# Properties predicted by machine learning for possibly hypothetical materials

orthorhombic GaMgSSb in Pmn21 was studied in ML-G0W0 with spin-orbit coupling, where its predicted band gap equals 1.72 eV.
monoclinic MoNaS5Y in P21/c was studied in ML-DFT-HSE06, where its predicted band gap equals 1.71 eV.
Within ML-DFT-HSE06, Cs3ScP2 in I-42d is found to have a predicted band gap of 1.72 eV.
tetragonal CuHg2InS4 in I-4 was studied in ML-DFT-HSE06, where its predicted band gap equals 0.65 eV.